Surrogate-model predictions

surrogate r²SCAN+rVV10 gives CaBr<sub>2</sub>(010) with a SnTe(100) overlayer a W<sub>sep</sub> of 0.32 J m⁻². surrogate r²SCAN+rVV10 gives CuInTe<sub>2</sub>(001) with a FePt(001) overlayer (remark: this method failed a lab check: work of separation) a W<sub>sep</sub> of 2.15 J m⁻². surrogate r²SCAN+rVV10 gives SrTa<sub>2</sub>O<sub>6</sub>(100) with a SiGe(110) overlayer a W<sub>sep</sub> of 1.43 J m⁻². surrogate r²SCAN+rVV10 predicts that Rh(111) on Pd2Si(10−11) (Fe2P structure) (remark: this method has passed no lab check, and failed one on pairs that react) has a W<sub>sep</sub> of 3.56 J m⁻². surrogate r²SCAN+rVV10 gives Fm-3m Ca(111) on F-43m AlP(111)A (remark: this method failed a lab check: work of separation) a W<sub>sep</sub> of 1.88 J m⁻². surrogate r²SCAN+rVV10 predicts that hexagonal Co(10-10) with a Hf<sub>3</sub>Ge<sub>2</sub>(110) overlayer has a W<sub>sep</sub> of 4.06 J m⁻². surrogate r²SCAN+rVV10 predicts that Cu(110) with an YZn(100) overlayer has a W<sub>sep</sub> of 3.47 J m⁻². surrogate r²SCAN+rVV10 gives LiCl(100) with a GaSb(110) overlayer a W<sub>sep</sub> of 0.21 J m⁻². surrogate r²SCAN+rVV10 gives NbAs<sub>2</sub>(20-1) with a cubic La(100) overlayer a W<sub>sep</sub> of 2.93 J m⁻². surrogate r²SCAN+rVV10 predicts that Cd(0001) on TiSi(001) (FeB structure) (remark: this method has passed no lab check, and failed one on pairs that react) has a W<sub>sep</sub> of 1.58 J m⁻². surrogate r²SCAN+rVV10 gives As<sub>2</sub>Te<sub>3</sub>(100) with a GaGeTe(0001) overlayer a W<sub>sep</sub> of 0.19 J m⁻². surrogate r²SCAN+rVV10 predicts that Cs<sub>2</sub>GeF<sub>6</sub>(111) with an Au(111) overlayer (remark: this method failed a lab check: work of separation) has a W<sub>sep</sub> of 0.27 J m⁻². surrogate r²SCAN+rVV10 predicts that Ni(111) with an In(110) overlayer has a W<sub>sep</sub> of 2.57 J m⁻². surrogate r²SCAN+rVV10 gives Sn(110) with a SrTl(100) overlayer a W<sub>sep</sub> of 1.69 J m⁻². surrogate r²SCAN+rVV10 predicts that Fd-3m C(100) on I4/mmm Sr4As2O(001) has a W<sub>sep</sub> of 0.95 J m⁻². surrogate r²SCAN+rVV10 predicts that cubic TaN(100) with a TaB<sub>2</sub>(0001) overlayer has a W<sub>sep</sub> of 4.02 J m⁻². surrogate r²SCAN+rVV10 gives P63/mmc WB2(0001) on I4/mmm ZrAl3(001) a W<sub>sep</sub> of 4.56 J m⁻². surrogate r²SCAN+rVV10 predicts that TaB<sub>2</sub>(10-11) with a HfB<sub>2</sub>(0001) overlayer has a W<sub>sep</sub> of 4.69 J m⁻². surrogate r²SCAN+rVV10 predicts that Pb(111) with a TiGe<sub>2</sub>(111) overlayer has a W<sub>sep</sub> of 1.04 J m⁻². surrogate r²SCAN+rVV10 predicts that the Ce(001)/C(0001) (graphite type) interface (remark: this method failed its lab check) has a W<sub>sep</sub> of 0.84 J m⁻². surrogate r²SCAN+rVV10 gives Pm-3m SmRh(110) on Fm-3m Ag(100) a W<sub>sep</sub> of 2.29 J m⁻². surrogate r²SCAN+rVV10 predicts that Pm-3m LaZn(110) on F-43m YPtSb(110) (remark: this method failed a lab check: work of separation) has a W<sub>sep</sub> of 2.06 J m⁻². surrogate r²SCAN+rVV10 predicts that SrAgP(10-10) with a MnTe(10-10) overlayer has a W<sub>sep</sub> of 0.7 J m⁻². surrogate r²SCAN+rVV10 predicts that PtAl(110) with a Na(110) overlayer has a W<sub>sep</sub> of 1.67 J m⁻². surrogate r²SCAN+rVV10 predicts that Ti<sub>2</sub>O<sub>3</sub>(0001) with a Sc<sub>3</sub>InN(110) overlayer has a W<sub>sep</sub> of 2.5 J m⁻². surrogate r²SCAN+rVV10 gives TaSe<sub>3</sub>(001) with a Ta<sub>5</sub>Si<sub>3</sub>(110) overlayer a W<sub>sep</sub> of 2.47 J m⁻². surrogate r²SCAN+rVV10 predicts that Pm-3m VRh3(100) on Pm-3m MgPd(110) has a W<sub>sep</sub> of 3.44 J m⁻². surrogate r²SCAN+rVV10 gives CaO<sub>2</sub>H<sub>2</sub>(0001) with a CuS(0001) overlayer (remark: this method failed a lab check: work of separation) a W<sub>sep</sub> of 0.45 J m⁻². surrogate r²SCAN+rVV10 gives NaCl(110) with a Zr<sub>5</sub>Te<sub>4</sub>(100) overlayer (remark: this method failed a lab check: work of separation) a W<sub>sep</sub> of 0.53 J m⁻². surrogate r²SCAN+rVV10 predicts that Im-3m W(110) on P-3m1 La2O3(0001) (remark: this method failed a lab check: work of separation) has a W<sub>sep</sub> of 1.6 J m⁻². surrogate r²SCAN+rVV10 gives the Ru(0001)/Ti-terminated 211 MAX-structured Ti<sub>2</sub>SnC(0001) interface (remark: this method has passed no lab check, and failed one on pairs that react) a W<sub>sep</sub> of 5.59 J m⁻². surrogate r²SCAN+rVV10 predicts that ThN(110) with a tetragonal MoO<sub>2</sub>(101) overlayer has a W<sub>sep</sub> of 3.07 J m⁻².